Estimated by a model fitted to DFT

{"formula": "ZnO", "case": "Cl-Ti pair (Cl_O–Ti_Zn)", "xc": "ML-DFT-HSE06", "association energy for n-type limit, EF = Ec (positive means attraction) [eV]": -0.77}
{"formula": "3C-SiC", "case": "Ga-Ge pair (Ga_Si–Ge_Si)", "xc": "ML-predicted DFT-HSE06", "association energy for Ga_Si[0] + Ge_Si[0] → (Ga_Si-Ge_Si)[0] (positive means attraction) [eV]": -0.06}
{"formula": "GaAs", "case": "B-Ni pair (B_Ga–Ni_i)", "xc": "ML-DFT-HSE06", "association energy for B_Ga[0] + Ni_i[0] → (B_Ga-Ni_i)[0] (positive means attraction) [eV]": 0.17}
{"formula": "InGaZnO4", "sg": "P2/m", "case": "Ca-F pair (Ca_Ga–F_O), ordered alloy structure", "xc": "surrogate DFT-HSE06", "association energy for Ca_Ga[0] + F_O[+] → (Ca_Ga-F_O)[+] (positive means attraction) [eV]": 0.48}
{"formula": "InP", "case": "O-F pair (O_P–F_i)", "xc": "ML-predicted DFT-HSE06", "association energy for O_P[+] + F_i[−] → (O_P-F_i)[0] (positive means attraction) [eV]": 1.23}
{"formula": "GaP", "case": "Na-Li pair (Na_Ga–Li_i)", "xc": "estimated DFT-HSE06", "association energy for Na_Ga[−] + Li_i[+] → (Na_Ga-Li_i)[0] (positive means attraction) [eV]": 0.71}
{"formula": "GaSb", "case": "diffusion of Ga-site Si via Ga vacancies, q=+2", "xc": "ML-estimated DFT-r2SCAN", "migration barrier [eV]": 1.89}
{"formula": "Cu2O", "sg": "Pn-3m", "case": "Ga migration by the interstitial mechanism, cuprite, charge +3", "xc": "ML-predicted DFT-r2SCAN", "migration barrier [eV]": 0.58}
{"formula": "ZrSiO4", "sg": "I41/amd", "case": "Mo on Zr's site next to Zn on Si's site", "xc": "surrogate DFT-HSE06", "association energy for neutral pair from neutral constituents (positive means attraction) [eV]": 5.19}
{"formula": "cubic Y2O3", "case": "Zn-H pair (Zn_Y–H_i)", "xc": "ML-DFT-HSE06", "remark": "shallow levels aren't counted", "transition level ε(2−/0) measured from the VBM [eV]": 3.96}
{"formula": "monoclinic ZrO2", "sg": "P21/c", "case": "S-Ta pair (S_O–Ta_Zr)", "xc": "ML-predicted DFT-HSE06", "association energy for S_O[4+] + Ta_Zr[+] → (S_O-Ta_Zr)[5+] (positive means attraction) [eV]": -0.61}
{"formula": "zinc-blende AlAs", "sg": "F-43m", "case": "Mn on Al's site next to S on As's site", "xc": "ML-DFT-HSE06", "association energy for Mn_Al[0] + S_As[+] → (Mn_Al-S_As)[+] (positive means attraction) [eV]": 0.39}
{"formula": "Si", "case": "Cl-H pair (Cl_i–H_i)", "xc": "ML-DFT-HSE06", "association energy for p-type limit, EF = Ev (positive means attraction) [eV]": 0.13}
{"formula": "Ga2O3", "sg": "C2/m", "case": "interstitial Te diffusion, β-phase, q=0", "xc": "ML-predicted DFT-r2SCAN", "migration barrier [eV]": 0.36}
{"formula": "zinc-blende ZnSe", "sg": "F-43m", "case": "Ag on Zn's site next to Al on Zn's site", "xc": "surrogate DFT-HSE06", "association energy for neutral pair from neutral constituents (positive means attraction) [eV]": 2.46}
{"formula": "hexagonal GeO2", "case": "Ba-N pair (Ba_Ge–N_O)", "xc": "estimated DFT-HSE06", "association energy for Ba_Ge[+] + N_O[+] → (Ba_Ge-N_O)[2+] (positive means attraction) [eV]": 3.24}